| compound | symmetry | theory | highest plasma frequency ω$_{p}$ in any direction [eV] |
|---|---|---|---|
| ZrTiCrSn2BrO11 | C2/m | ML-r2SCAN+U+rVV10 | 1.0 |
| tetragonal Cr$_{12}$Mn$_{2}$S$_{3}$TeZn$_{6}$ | P4/mmm | ML-r²SCAN | 2.3 |
| tetragonal As$_{2}$Ni | I4/mcm | ML-r²SCAN | 5.2 |
| tetragonal BaInPt$_{2}$Te | P4/nmm | ML-r²SCAN | 4.4 |
| orthorhombic Au$_{2}$La$_{3}$Si$_{3}$ | Cmcm | ML-r²SCAN | 2.4 |
| tetragonal Ag$_{3}$IrMnPd$_{6}$Zn$_{11}$ | I4/mmm | ML-r²SCAN | 5.7 |
| monoclinic P$_{6}$Sc$_{5}$Yb | C2/m | ML-r²SCAN | 2.6 |
| rhombohedral BLi$_{3}$N$_{13}$Zr$_{10}$ | R$\bar{3}$m | ML-r²SCAN | 4.4 |
| trigonal B$_{2}$HfInRu$_{5}$Zr | P$\bar{3}$m1 | ML-r²SCAN | 3.8 |
| rhombohedral RhSc | R$\bar{3}$m | ML-r²SCAN | 4.5 |
| Mg2ZnGaP2 | Ibam | ML-r²SCAN | 3.8 |
| Ti6SnIn5 | Cmmm | ML-r²SCAN | 3.5 |
| monoclinic Al$_{4}$Ir$_{4}$La$_{5}$Pt | Cm | ML-r²SCAN | 3.0 |
| monoclinic Au$_{5}$N$_{2}$Zn$_{5}$ | C2/m | ML-r²SCAN | 4.9 |
| tetragonal P$_{2}$Rh$_{3}$Sc | P4/mmm | ML-r²SCAN | 4.2 |
| monoclinic Al$_{3}$FeLa$_{16}$Te$_{12}$ | Cm | ML-r2SCAN+rVV10 | 1.5 |
| rhombohedral Ru$_{6}$Zn$_{7}$ | R$\bar{3}$m | ML-r²SCAN | 3.8 |
| triclinic Co$_{4}$CuLa$_{5}$Pt$_{6}$ | P$\bar{1}$ | ML-r²SCAN | 2.4 |
| monoclinic Bi$_{2}$FeIr$_{8}$V$_{10}$ | P2/m | ML-r²SCAN | 3.4 |
| ZrV2B2 | I4/mmm | ML-r²SCAN | 5.4 |
| trigonal Au$_{3}$PdY$_{2}$ | P$\bar{3}$m1 | ML-r²SCAN | 4.5 |
| CoCd14VO16 | Pmmm | ML-r2SCAN+U | 1.2 |
| monoclinic MoReSi$_{2}$ | P2$_{1}$ | ML-r²SCAN | 3.3 |
| tetragonal FeMg$_{4}$W$_{3}$ | P4/mmm | ML-r²SCAN | 4.3 |